{"formula": "HfPd3", "sg": "Pm-3m", "xc": "ML-r2SCAN meta-GGA", "states at Fermi level with spin-orbit coupling [per eV per atom]": 0.136}
{"formula": "Sr2MnTl5CuHgBr14", "sg": "P222_1", "xc": "ML-r2SCAN+rVV10", "density [g/cm³]": 5.74}
{"formula": "Sr16Zr9Sc3Sn4", "sg": "Pmm2", "xc": "ML-r2SCAN meta-GGA", "interband ε2 (2 eV)": 14.9}
{"formula": "H-NdBO3", "xc": "ML-r2SCAN meta-GGA", "vibrational free energy (298 K) [meV/atom]": 67}
{"formula": "NaSbGe2O6", "sg": "C2/c", "xc": "ML-r2SCAN+U", "elastic constant (C12) [GPa]": 38}
{"formula": "PAg2", "sg": "I4/mmm", "xc": "ML-r2SCAN meta-GGA", "daylight through a 10 nm film [%]": 38.1}
{"formula": "Li2Mg3Ni", "sg": "P-3m1", "xc": "ML-r2SCAN meta-GGA", "volume [Å³/atom]": 17.0}
{"formula": "W6Mo5Au", "sg": "Immm", "xc": "ML-r2SCAN meta-GGA", "resistivity times mean free path along best axis [×10⁻¹⁶ Ω m²]": 11.4}
{"formula": "Sc6NiAl2", "sg": "P-62m", "xc": "ML-r2SCAN meta-GGA", "spin polarisation of current [%]": 9}
{"formula": "Na2MnSnSe4", "sg": "I-42m", "xc": "ML-r2SCAN+rVV10 and PBEsol+U", "highest polar longitudinal frequency [cm-1]": 255}
{"formula": "AlPoCl", "sg": "P2_1/c", "xc": "ML-r2SCAN shifted to the HSE06 gap + spin-orbit coupling", "onset of direct absorption at 1 per μm [eV]": 2.64}
{"formula": "LaZrRh2", "sg": "P4/mmm", "xc": "ML-r2SCAN meta-GGA", "states at Fermi level [per eV per atom]": 0.71}